Machine-learning estimates, not calculations

The complex formed by Fe at an interstitial site and Ni at an interstitial site in Si was studied in surrogate DFT-HSE06 (remark: shallow levels aren't counted), where its ε(+1/0) − Ev equals 0.74 eV.
Within surrogate DFT-r2SCAN, Au_{i} migration in polar orthorhombic HfO2 (charge state +1) is found to have a migration barrier of 1.28 eV.
Within ML-DFT-HSE06, the complex formed by Ce-site Sc and Ce-site Ta in fluorite CeO2 is found to have an association energy (positive means attraction) for Sc_{Ce} (q = -1) + Ta_{Ce} (q = +1) ⇌ (Sc_{Ce}–Ta_{Ce}) (q = 0) of 0.46 eV.
Within ML-predicted DFT-HSE06, Fe on Al's site next to a vacancy of La in rhombohedral LaAlO3 (R-3c) (remark: shallow levels aren't counted) is found to have an ε(-1/-2) − Ev of 0.94 eV.